{"formula": "chalcopyrite CuInTe2", "case": "Tb on Cu's site", "xc": "an ML model of the study of a defect (r2SCAN, against HSE06's band edges)", "remark": "further charges may be stable", "defect formation energy for a midgap Fermi level, minimized over the allowed atomic chemical potentials [eV]": 2.37}
{"formula": "trigonal Cd3Te2S", "sg": "P3m1, no. 156", "case": "iron on the cadmium site (Fe(Cd))", "xc": "an ML model of the study of a defect (r2SCAN+rVV10, against HSE06's band edges)", "remark": "further charges may be stable", "defect formation energy for a midgap Fermi level, minimized over the allowed atomic chemical potentials [eV]": 0.44}
{"formula": "trigonal Ba2CaO3", "sg": "P-3m1, no. 164", "case": "hydrogen in an interstitial position (H(i))", "xc": "an ML model of the study of a defect (r2SCAN, against HSE06's band edges)", "remark": "further charges may be stable", "defect formation energy for a midgap Fermi level, minimized over the allowed atomic chemical potentials [eV]": 0.26}
{"formula": "cubic yttrium(III) oxide", "sg": "Ia-3, no. 206", "case": "fluorine on the oxygen site (F(O)), in the growth that favours it most", "xc": "ML-r2SCAN with HSE06 band edges", "remark": "further charges may be stable", "E_form (EF at midgap) [eV]": -1.51}
{"formula": "AlCdGaGeN4", "sg": "Pmm2", "case": "interstitial Ni", "xc": "an ML model of the study of a defect (r2SCAN+rVV10, against HSE06's band edges)", "remark": "further charges may be stable", "defect formation energy for a midgap Fermi level, minimized over the allowed atomic chemical potentials [eV]": 3.78}
{"formula": "hexagonal K2ZrGe3O9", "sg": "P63/m, no. 176", "case": "germanium on the zirconium site (Ge(Zr)), in the growth that favours it most", "xc": "ML-r2SCAN with HSE06 band edges", "remark": "further charges may be stable", "E_form (EF at midgap) [eV]": 0.26}
{"formula": "rhombohedral Li4Pa3NbS12", "sg": "R3, no. 146", "case": "rhodium on the niobium site (Rh(Nb))", "xc": "an ML model of the study of a defect (r2SCAN, against HSE06's band edges)", "remark": "further charges may be stable", "defect formation energy for a midgap Fermi level, minimized over the allowed atomic chemical potentials [eV]": 0.96}
{"formula": "triclinic AlZnInAs4", "sg": "P1, no. 1", "case": "iridium on the aluminum site (Ir(Al)), in the growth that favours it most", "xc": "ML-r2SCAN+rVV10 with HSE06 band edges", "remark": "further charges may be stable", "E_form (EF at midgap) [eV]": 2.74}